Estimates for ideal, clean interfaces

Compound & Theory & Remark & Result \\
\hline
orthorhombic Cu2GeTe3(010) deposited on tetragonal Bi2O2Se(101) & estimated r²SCAN+rVV10 & this method failed a lab check: work of separation & work of separation per unit area 0.32 J m⁻² \\
Fm-3m CaF2(111) on Fm-3m Na2S(111) & estimated r²SCAN+rVV10 & - & work of separation per unit area 0.32 J m⁻² \\
cubic CoSi(110) deposited on rhombohedral RbSmSe2(10-14) & estimated r²SCAN+rVV10 & this method failed a lab check: work of separation & work of separation per unit area 0.78 J m⁻² \\
R32 Ni3S2(10-11) on Cmcm YSi(010) & estimated r²SCAN+rVV10 & - & work of separation per unit area 2.11 J m⁻² \\
cubic Nb3Ge(111) deposited on rhombohedral SbI3(0001) & estimated r²SCAN+rVV10 & this method failed a lab check: work of separation & work of separation per unit area 1.63 J m⁻² \\
P2/c MgWO4(110) on P2/c ScTaO4(110) & estimated r²SCAN+rVV10 & - & work of separation per unit area 1.72 J m⁻² \\
Pm-3m BaMoO3(100) on R-3m Ti8C5(01-12) & estimated r²SCAN+rVV10 & - & work of separation per unit area 3.93 J m⁻² \\
fcc Ni(111) deposited on orthorhombic PtSi(011) & estimated r²SCAN+rVV10 & - & work of separation per unit area 3.46 J m⁻² \\
rhombohedral MgTiO3(0001) deposited on rhombohedral ZnGeO3(0001) & estimated r²SCAN+rVV10 & - & work of separation per unit area 2.24 J m⁻² \\
Pm-3m TmAu(100) on R-3m PdCoO2(0001) & estimated r²SCAN+rVV10 & - & work of separation per unit area 5.49 J m⁻² \\
trigonal Ta2C(0001) deposited on cubic DyH2(111) & estimated r²SCAN+rVV10 & - & work of separation per unit area 2.58 J m⁻² \\
FeB-type ZrGe(010) deposited on c-BN(100) & estimated r²SCAN+rVV10 & this method failed a lab check: work of separation & work of separation per unit area 2.56 J m⁻² \\
orthorhombic Sr2SnS4(100) deposited on tetragonal AgLaOS(102) & estimated r²SCAN+rVV10 & - & work of separation per unit area 0.74 J m⁻² \\
tetragonal Ca3BN3(110) deposited on aragonite-type NdBO3(100) & estimated r²SCAN+rVV10 & - & work of separation per unit area 1.42 J m⁻² \\
Fd-3m Bi2Ru2O7(100) on P4/nmm Ba2OTe(001) & estimated r²SCAN+rVV10 & this method failed a lab check: work of separation & work of separation per unit area 1.13 J m⁻² \\
cubic Ba2MgWO6(100) deposited on orthorhombic LaGaO3(001) & estimated r²SCAN+rVV10 & - & work of separation per unit area 1.54 J m⁻² \\
P4/mbm Mo3B2(110) on P-3m1 CaCd2Sb2(01-11) & estimated r²SCAN+rVV10 & this method failed a lab check: work of separation & work of separation per unit area 2.46 J m⁻² \\
C2/c PrNbO4(22-1) on Fm-3m CaF2(111) & estimated r²SCAN+rVV10 & - & work of separation per unit area 1.32 J m⁻² \\
WC-type MoP(10-11) deposited on cubic PdCu3(110) & estimated r²SCAN+rVV10 & - & work of separation per unit area 3.17 J m⁻² \\
NaCl-type ThGe(100) deposited on tetragonal BaNb4O6(001) & estimated r²SCAN+rVV10 & - & work of separation per unit area 2.03 J m⁻² \\
cubic MgAu(110) deposited on cubic ZnSe(110) & estimated r²SCAN+rVV10 & this method failed a lab check: work of separation & work of separation per unit area 0.83 J m⁻² \\
fcc Ni(111) deposited on tetragonal AgInS2(110) & estimated r²SCAN+rVV10 & this method failed a lab check: work of separation & work of separation per unit area 1.87 J m⁻² \\
anti-ThCr2Si2-type La2BiO2(101) deposited on cubic CdS(111)A & estimated r²SCAN+rVV10 & this method failed a lab check: work of separation & work of separation per unit area 1.44 J m⁻² \\
trigonal Ni2In3(10-10) deposited on L12 CuAu3(110) & estimated r²SCAN+rVV10 & - & work of separation per unit area 2.66 J m⁻² \\
hexagonal NiSb(0001) deposited on bcc Na(111) & estimated r²SCAN+rVV10 & - & work of separation per unit area 1.48 J m⁻² \\
Ni(111) coating on LiGaO2(100) & estimated r²SCAN+rVV10 & this method failed a lab check: a work of adhesion's change between two substrates & interface separation energy 1.97 J m⁻² \\
trigonal Ta2C(0001) deposited on cubic ScS(100) & estimated r²SCAN+rVV10 & - & work of separation per unit area 2.37 J m⁻² \\
cubic TaIr3(111) deposited on cubic LaRh2(111) & estimated r²SCAN+rVV10 & - & work of separation per unit area 3.76 J m⁻² \\
rock-salt NaI(100) deposited on cubic NaBr(110) & estimated r²SCAN+rVV10 & - & work of separation per unit area 0.21 J m⁻² \\
antifluorite Na2O(111) deposited on rhombohedral RbHoO2(10-14) & estimated r²SCAN+rVV10 & - & work of separation per unit area 0.57 J m⁻² \\
Fd-3m Ge(111) on R-3m Bi2GeTe4(0001) & estimated r²SCAN+rVV10 & - & work of separation per unit area 0.59 J m⁻² \\
orthorhombic GdAlO3(100) deposited on spinel MgSc2S4(110) & estimated r²SCAN+rVV10 & - & work of separation per unit area 1.21 J m⁻² \\